Approximate values: calculated results with some random noise added.

When the Ge-Al pair (Ge_Si–Al_Si) in Si (elemental silicon) is treated with approximate DFT-HSE06, the pairing energy for E_F at midgap (positive means attraction) is 0.14 eV.
Q: What is the approximate DFT-HSE06 pairing energy for E_F at the CBM (positive means attraction) for the H-Be pair (H_i–Be_B) in cubic boron monoarsenide (F-43m, no. 216)? A: about -0.87 eV.
At the approximate DFT-HSE06 level, the pairing energy for (As_Ge–V_O)′ formed from As_Ge′ + V_O^{×} (positive means attraction) for the vacancy-As pair (V_O–As_Ge) in tetragonal germanium(IV) oxide is about 1.52 eV.
We report the approximate DFT-r2SCAN pairing energy for (F_O–F_O)^{••} formed from F_O^{•} + F_O^{•} (positive means attraction) for the F-F pair (F_O–F_O) in tetragonal HfSiO4 (hafnium(IV) silicate) (I4_1/amd, no. 141) as 0.20 eV.
In this work, the pairing energy for (Zn_In–V_P)^{••} formed from Zn_In′ + V_P^{•••} (positive means attraction) for the vacancy-Zn pair (V_P–Zn_In) in InP (indium monophosphide) at the approximate DFT-HSE06 level is about 1.25 eV.
Estimated pairing energy for (F_O–F_O)′′ formed from F_O′ + F_O′ (positive means attraction) for the F-F pair (F_O–F_O) in sinoite (disilicon dinitride oxide) (approximate PBE0): -0.5 eV.
